Task: estimate the ML-r2SCAN result for CeTh2Bi2Te4O17 (space group C2/c).
Answer: electronic permittivity 5.2

Q: What does ML-r2SCAN give for IrLa6O12 (space group Pbcn)?
A: The formation energy is -3.1 eV/atom.

Task: estimate the ML-r2SCAN+rVV10 result for GaSe(0001) (P-6m2) on top of InSe(0001) (P6_3/mmc) (remark: this method failed a lab check).
Answer: work of separation 0.2 J/m²

Task: estimate the ML-r2SCAN+rVV10 with HSE06 band edges result for the Ga(010)/Zr-terminated SrZrO3(101) interface.
Answer: electron barrier 1.8 eV